Machine-learning estimates, not calculations

cubic LaS(100) deposited on monoclinic Al2O3(100) | ML-predicted r²SCAN+rVV10 (remark: this method failed a lab check: work of separation) | separation work: 0.64 J m-2
pyrite-type CuS2(100) deposited on orthorhombic PdS2(001) | ML-predicted r²SCAN+rVV10 (remark: this method failed a lab check: work of separation) | separation work: 0.42 J m-2
Cmcm BaPd(010) on I4/mmm Rb2CaH4(001) | ML-predicted r²SCAN+rVV10 (remark: this method failed a lab check: work of separation) | separation work: 0.57 J m-2
fcc Ni(111) deposited on tetragonal YSi2(001) | ML-predicted r²SCAN+rVV10 | separation work: 3.56 J m-2
cubic BAs(111)A deposited on trigonal CuScS2(11-20) | ML-predicted r²SCAN+rVV10 | separation work: 1.52 J m-2
hexagonal La10Si8O3(10-10) deposited on hexagonal BeO(11-20) | ML-predicted r²SCAN+rVV10 (remark: this method failed a lab check: work of separation) | separation work: 0.76 J m-2
cubic Li2S(111) deposited on trigonal MgI2(0001) | ML-predicted r²SCAN+rVV10 | separation work: 0.24 J m-2
orthorhombic Cu2SnTe3(101) deposited on hexagonal PdTe(0001) | ML-predicted r²SCAN+rVV10 | separation work: 1.48 J m-2
P63/mmc Co(10-10) on Pbam Ru5Si3(100) | ML-predicted r²SCAN+rVV10 | separation work: 4.52 J m-2
rhombohedral RbYS2(0001) deposited on rhombohedral Bi2Se3(0001) | ML-predicted r²SCAN+rVV10 | separation work: 0.26 J m-2
bcc W(100) deposited on orthorhombic SrHfO3(101) | ML-predicted r²SCAN+rVV10 (remark: this method failed a lab check: work of separation) | separation work: 2.15 J m-2
C15 HfMo2(100) deposited on antifluorite Na2O(110) | ML-predicted r²SCAN+rVV10 (remark: this method failed a lab check: work of separation) | separation work: 2.33 J m-2
cubic BaNbO3(110) deposited on tetragonal ScVO4(101) | ML-predicted r²SCAN+rVV10 (remark: this method failed a lab check: work of separation) | separation work: 1.51 J m-2
film of Re(0001) on Ti-ended Mn5Si3-type Ti5Si3(0001) | ML-predicted r²SCAN+rVV10 (remark: this method has passed no lab check, and failed one on pairs that react) | ideal work of separation (W_sep): 4.06 J m-2
orthorhombic SrSn(001) deposited on tetragonal Y2Ge2O7(001) | ML-predicted r²SCAN+rVV10 (remark: this method failed a lab check: work of separation) | separation work: 0.76 J m-2
Cmc21 K2Se3(110) on C2/c MgGeO3(11-1) | ML-predicted r²SCAN+rVV10 | separation work: 0.68 J m-2
hexagonal Nb3Se4(10-10) deposited on cubic NbRuSb(110) | ML-predicted r²SCAN+rVV10 (remark: this method failed a lab check: work of separation) | separation work: 1.62 J m-2
Fm-3m Cu(100) on R3m GeTe(11-20) | ML-predicted r²SCAN+rVV10 (remark: this method failed a lab check: work of separation) | separation work: 1.6 J m-2
orthorhombic Nb3B4(001) deposited on delafossite PtCoO2(0001) | ML-predicted r²SCAN+rVV10 | separation work: 6.48 J m-2
Fd-3m LaRu2(100) on Fd-3m YIr2(100) | ML-predicted r²SCAN+rVV10 | separation work: 4.36 J m-2
film of Ni(001) on X1 oxyorthosilicate-type La2SiO5(−101) | ML-predicted r²SCAN+rVV10 (remark: this method failed a lab check: a work of adhesion's change between two substrates) | ideal work of separation (W_sep): 1.46 J m-2
Fm-3m ThP(100) on I-42d CdSiAs2(110) | ML-predicted r²SCAN+rVV10 (remark: this method failed a lab check: work of separation) | separation work: 1.19 J m-2
I4/mmm Pt2Si(112) on R3m MoS2(0001) | ML-predicted r²SCAN+rVV10 (remark: this method failed a lab check: work of separation) | separation work: 0.68 J m-2
fcc Al(100) deposited on cubic Li2Te(110) | ML-predicted r²SCAN+rVV10 (remark: this method failed a lab check: work of separation) | separation work: 0.43 J m-2